1. tetragonal NaPN₂ (I4̄2d, #122): ML-r2SCAN electronic contribution to the dielectric constant from r2SCAN 3.8